Learned estimates of DFT results (not simulated directly):

[ML-r2SCAN+rVV10 with HSE06 band edges] orthorhombic RuAs2(001)/tetragonal BaHI(001) interface: valence band offset Ev(film) − Ev(substrate) = 1.49 eV
[ML-r2SCAN+rVV10 with HSE06 band edges] Pnna BiNbO4(010) on Fm-3m Cs2PbCl6(110): valence band offset Ev(film) − Ev(substrate) = 1.43 eV
[ML-r2SCAN+rVV10 with HSE06 band edges] PuBr3-type DyCl3(010)/cubic InP(110) interface (remark: 4f levels left out): valence band offset Ev(film) − Ev(substrate) = -3.04 eV
[ML-r2SCAN+rVV10 with HSE06 band edges] monoclinic Te2O5(001)/hexagonal MoSe2(0001) interface: valence band offset Ev(film) − Ev(substrate) = -2.78 eV